Rough figures, taken from calculations and perturbed at random.

In the case of C on B's site next to a vacancy of N in BN (F-43m) (remark: C_B–v_N can rearrange into a lower defect; v_N can rearrange into a lower defect), the complex binding energy (($\mathrm{C_{B}}$-$\mathrm{V_{N}}$)$^{0}$ formed from $\mathrm{C_{B}}^{1+}$ + $\mathrm{V_{N}}^{1-}$, energy released on pairing) from approximate r2SCAN meta-GGA is 3.01 eV.
Approximate r2SCAN meta-GGA puts the complex binding energy (($\mathrm{B_{Si}}$-$\mathrm{H_{i}}$)$^{2-}$ formed from $\mathrm{B_{Si}}^{1-}$ + $\mathrm{H_{i}}^{1-}$, energy released on pairing) for the ($\mathrm{H_{i}}$ + $\mathrm{B_{Si}}$) complex in hafnium orthosilicate (HfSiO$_{4}$) (I4$_{1}$/amd, tetragonal) at -0.5 eV.
The approximate HSE06 hybrid DFT functional places the complex binding energy (($\mathrm{C_{N}}$-$\mathrm{V_{N}}$)$^{0}$ formed from $\mathrm{C_{N}}^{1-}$ + $\mathrm{V_{N}}^{1+}$, energy released on pairing) for the ($\mathrm{V_{N}}$ + $\mathrm{C_{N}}$) complex in hexagonal boron nitride (remark: C_N–v_N(0) has rearranged away from the named sites) at 2.01 eV.
The approximate HSE06 hybrid DFT value of the complex binding energy (($\mathrm{Mg_{Ti}}$-$\mathrm{H_{i}}$)$^{1+}$ formed from $\mathrm{Mg_{Ti}}^{0}$ + $\mathrm{H_{i}}^{1+}$, energy released on pairing) for the ($\mathrm{H_{i}}$ + $\mathrm{Mg_{Ti}}$) complex in tetragonal strontium titanium oxide (I4/mcm, tetragonal) (remark: sensitive to the host's soft mode; the perfect host can distort, which the reference lacks; the host may rearrange around Mg_Ti–H_i(+1); the host may rearrange around Mg_Ti(0)) is about 0.1 eV.
In this work, the complex binding energy (Fermi level in the middle of the gap, energy released on pairing) for the ($\mathrm{P_{Te}}$ + $\mathrm{Ga_{Cd}}$) complex in cubic cadmium(II) telluride at the approximate HSE06 hybrid DFT level is about 0.27 eV.
We report the approximate PBE0 complex binding energy (($\mathrm{Ga_{Hf}}$-$\mathrm{W_{Hf}}$)$^{2-}$ formed from $\mathrm{Ga_{Hf}}^{1-}$ + $\mathrm{W_{Hf}}^{1-}$, energy released on pairing) for the ($\mathrm{W_{Hf}}$ + $\mathrm{Ga_{Hf}}$) complex in ordered Hf$_{0.5}$Zr$_{0.5}$O$_{2}$ (Pc, monoclinic, atomically ordered alloy) (remark: a level of Ga_Hf–W_Hf may be missing) as 0.1 eV.
What does approximate r2SCAN meta-GGA give for the complex binding energy (($\mathrm{N_{O}}$-$\mathrm{Zr_{La}}$)$^{6+}$ formed from $\mathrm{N_{O}}^{5+}$ + $\mathrm{Zr_{La}}^{1+}$, energy released on pairing) of N on O's site next to Zr on La's site in hexagonal La2O3 (P-3m1) (remark: the host may rearrange around N_O–Zr_La(+6); N_O–Zr_La(+6) may not be converged; the host may rearrange around N_O(+5); N_O(+5) may not be converged)? 0.10 eV.
The value we adopt for the approximate r2SCAN meta-GGA complex binding energy (($\mathrm{Sn_{Si}}$-$\mathrm{K_{i}}$)$^{1+}$ formed from $\mathrm{Sn_{Si}}^{0}$ + $\mathrm{K_{i}}^{1+}$, energy released on pairing) of the ($\mathrm{K_{i}}$ + $\mathrm{Sn_{Si}}$) complex in alpha-quartz silicon dioxide (P3$_{2}$21, trigonal) is 0.15 eV.
The approximate PBE0 functional places the complex binding energy (($\mathrm{C_{Al}}$-$\mathrm{Ca_{Al}}$)$^{1-}$ formed from $\mathrm{C_{Al}}^{0}$ + $\mathrm{Ca_{Al}}^{1-}$, energy released on pairing) for the ($\mathrm{Ca_{Al}}$ + $\mathrm{C_{Al}}$) complex in α-aluminium oxide at about 0.40 eV.
[approximate PBE0] The complex binding energy (($\mathrm{W_{Hf}}$-$\mathrm{Y_{Zr}}$)$^{0}$ formed from $\mathrm{W_{Hf}}^{1+}$ + $\mathrm{Y_{Zr}}^{1-}$, energy released on pairing) for the ($\mathrm{Y_{Zr}}$ + $\mathrm{W_{Hf}}$) complex in ordered Hf$_{0.5}$Zr$_{0.5}$O$_{2}$ (Pc, monoclinic, atomically ordered alloy) is -0.05 eV.
Approximate HSE06 hybrid DFT | the ($\mathrm{Na_{Cu}}$ + $\mathrm{Cl_{O}}$) complex in dicopper oxide (Cu$_{2}$O) (Pn-3m, cubic) (remark: Cl_O–Na_Cu(-1) has rearranged away from the named sites; the host may rearrange around Cl_O(-1)) | complex binding energy (Fermi level at the conduction band minimum, energy released on pairing) | 0.5 eV
